1. AlIr2O6 (space group Cmmm, #65): ML-r2SCAN product of bulk resistivity and mean free path (ρ0λ) along the optimal axis 23.3 ×10⁻¹⁶ Ω m²
2. LiK3Ir2O6 (space group C2/m, #12): ML-r2SCAN product of bulk resistivity and mean free path (ρ0λ) along the optimal axis 116 ×10⁻¹⁶ Ω m²
3. CaTa2Si2 (space group P-3m1): ML-r2SCAN product of bulk resistivity and mean free path (ρ0λ) along the optimal axis 16.0 ×10⁻¹⁶ Ω m²
4. Ba2Mg7Zn2Au3 (space group Pmm2): ML-r2SCAN product of bulk resistivity and mean free path (ρ0λ) along the optimal axis 12.2 ×10⁻¹⁶ Ω m²
5. SmNbGe (space group P4/nmm, #129): ML-r2SCAN product of bulk resistivity and mean free path (ρ0λ) along the optimal axis 18.0 ×10⁻¹⁶ Ω m²
6. TaMoN (space group P2_1/c, #14): ML-r2SCAN product of bulk resistivity and mean free path (ρ0λ) along the optimal axis 11.0 ×10⁻¹⁶ Ω m²
7. NdPd2Sb (space group Pnma, #62): ML-r2SCAN product of bulk resistivity and mean free path (ρ0λ) along the optimal axis 38.3 ×10⁻¹⁶ Ω m²
8. Mg8Mn6Cd16Bi9 (space group Cm, #8): ML-r2SCAN product of bulk resistivity and mean free path (ρ0λ) along the optimal axis 32.4 ×10⁻¹⁶ Ω m²
9. Pt6Al8Ge (space group R-3, #148): ML-r2SCAN product of bulk resistivity and mean free path (ρ0λ) along the optimal axis 17.7 ×10⁻¹⁶ Ω m²
10. EuThGe2Pt2 (space group P1): ML-r2SCAN product of bulk resistivity and mean free path (ρ0λ) along the optimal axis 21.6 ×10⁻¹⁶ Ω m²
11. ErPdAs2 (space group P4/nmm, #129): ML-r2SCAN product of bulk resistivity and mean free path (ρ0λ) along the optimal axis 11.4 ×10⁻¹⁶ Ω m²
12. Ba3BiN4 (space group Immm): ML-r2SCAN product of bulk resistivity and mean free path (ρ0λ) along the optimal axis 22.6 ×10⁻¹⁶ Ω m²
13. PdCuSi (space group I4/mmm, #139): ML-r2SCAN product of bulk resistivity and mean free path (ρ0λ) along the optimal axis 9.4 ×10⁻¹⁶ Ω m²
14. Zr3AlC2 (space group P4/m, #83): ML-r2SCAN product of bulk resistivity and mean free path (ρ0λ) along the optimal axis 18.8 ×10⁻¹⁶ Ω m²
15. Mg2NiZnPd2 (space group Ibam, #72): ML-r2SCAN product of bulk resistivity and mean free path (ρ0λ) along the optimal axis 12.4 ×10⁻¹⁶ Ω m²
16. Y2InIr2 (space group C2/c, #15): ML-r2SCAN product of bulk resistivity and mean free path (ρ0λ) along the optimal axis 20.5 ×10⁻¹⁶ Ω m²